Estimates for ideal, clean interfaces

TaC(001) (rock salt structure)/Li(110) interface
functional: ML-predicted r2SCAN+rVV10
remark: this method has passed no lab check, and failed one on pairs that react
work of separation: 1.79 J/m²

rhombohedral ZnGeO3(0001) on trigonal Ge2Sb2Te5(0001)
functional: ML-predicted r2SCAN+rVV10
work of separation: 0.44 J/m²

orthorhombic SrCO3(001) on orthorhombic K2SO4(100)
functional: ML-predicted r2SCAN+rVV10
work of separation: 0.78 J/m²

P-6m2 NbN(10-10) on Fm-3m SrF2(111)
functional: ML-predicted r2SCAN+rVV10
remark: this method failed a lab check: work of separation
work of separation: 0.53 J/m²

tetragonal AlInP2(100) [zincblende (110)] on cubic Tl2PtCl6(110)
functional: ML-predicted r2SCAN+rVV10
work of separation: 0.56 J/m²

cubic TmMg(110) on GaSe(0001) (P63/mmc)
functional: ML-predicted r2SCAN+rVV10
remark: this method failed a lab check: work of separation
work of separation: 1.15 J/m²

cubic Au(110) on tetragonal CsAuCl3(112)
functional: ML-predicted r2SCAN+rVV10
remark: this method failed a lab check: work of separation
work of separation: 0.68 J/m²

hexagonal Os(10-10) on tetragonal TiH2(112)
functional: ML-predicted r2SCAN+rVV10
work of separation: 3.74 J/m²

rhombohedral PdCoO2(0001) on cubic AcH2(110)
functional: ML-predicted r2SCAN+rVV10
work of separation: 3.93 J/m²

tetragonal CuGaSe2(110) on cubic NdPdBi(110)
functional: ML-predicted r2SCAN+rVV10
work of separation: 1 J/m²

hexagonal VB2(10-11) on hexagonal AuSn(10-10)
functional: ML-predicted r2SCAN+rVV10
work of separation: 1.63 J/m²

P6/mmm SrPd5(11-21) on Pbcn W2C(010)
functional: ML-predicted r2SCAN+rVV10
work of separation: 3.98 J/m²

Fm-3m Cu(110) on F-43m ScNiSb(110)
functional: ML-predicted r2SCAN+rVV10
remark: this method failed a lab check: work of separation
work of separation: 2.65 J/m²

SiC(11−20) (4H structure)/Os(0001) interface
functional: ML-predicted r2SCAN+rVV10
remark: this method failed its lab check
work of separation: 4.22 J/m²

MoSi2(110) (molybdenum disilicide structure)/Ga(010) interface
functional: ML-predicted r2SCAN+rVV10
remark: this method has passed no lab check, and failed one on pairs that react
work of separation: 2.31 J/m²

hexagonal Ti3SiC2(0001) on orthorhombic ZrO2(100)
functional: ML-predicted r2SCAN+rVV10
remark: this method failed a lab check: work of separation
work of separation: 3.24 J/m²

cubic ZrRu(110) on cubic LaSn3(100)
functional: ML-predicted r2SCAN+rVV10
work of separation: 2.9 J/m²

monoclinic ZnWO4(010) on cubic PbSe(100)
functional: ML-predicted r2SCAN+rVV10
work of separation: 0.48 J/m²

Ni(001) on SrMoO4(112) (scheelite structure)
functional: ML-predicted r2SCAN+rVV10
remark: this method failed a lab check: a work of adhesion's change between two substrates
work of separation: 1.11 J/m²

cubic SmRh(110) on cubic VIr3(100)
functional: ML-predicted r2SCAN+rVV10
work of separation: 4.32 J/m²

cubic ScAl3(110) on cubic Li2AgSb(110)
functional: ML-predicted r2SCAN+rVV10
remark: this method failed a lab check: work of separation
work of separation: 1.48 J/m²

I4/mcm Nb5Ge3(110) on R-3c TeO3(01-12)
functional: ML-predicted r2SCAN+rVV10
remark: this method failed a lab check: work of separation
work of separation: 6.71 J/m²

tetragonal MnPt(110) on cubic NdCd(110)
functional: ML-predicted r2SCAN+rVV10
work of separation: 2.83 J/m²

monoclinic Nb2Se3(10-1) on rhombohedral NaLuS2(0001)
functional: ML-predicted r2SCAN+rVV10
remark: this method failed a lab check: work of separation
work of separation: 0.36 J/m²

C2/m CuAl(10-1) on I4/mmm K2MgH4(001)
functional: ML-predicted r2SCAN+rVV10
remark: this method failed a lab check: work of separation
work of separation: 0.93 J/m²

HfC(001) (rock salt structure)/Sr(111) interface
functional: ML-predicted r2SCAN+rVV10
remark: this method has passed no lab check, and failed one on pairs that react
work of separation: 1.33 J/m²

cubic Bi2Ir2O7(100) on cubic TaC(100)
functional: ML-predicted r2SCAN+rVV10
work of separation: 1.97 J/m²

hexagonal Nb4AlC3(0001) on cubic AgCl(100)
functional: ML-predicted r2SCAN+rVV10
remark: this method failed a lab check: work of separation
work of separation: 2.5 J/m²

Nb2O5(111) (B-type pentoxide structure)/Pb(111) interface
functional: ML-predicted r2SCAN+rVV10
remark: this method failed a lab check: a work of adhesion's change between two substrates
work of separation: 0.43 J/m²

hexagonal CoSn(0001) on hexagonal Zr2N2S(0001)
functional: ML-predicted r2SCAN+rVV10
remark: this method failed a lab check: work of separation
work of separation: 2.4 J/m²

hexagonal Mg(0001) on cubic CsCl(110)
functional: ML-predicted r2SCAN+rVV10
remark: this method failed a lab check: work of separation
work of separation: 0.21 J/m²

hexagonal ThIr5(11-21) on trigonal Ta2N(0001)
functional: ML-predicted r2SCAN+rVV10
work of separation: 6.02 J/m²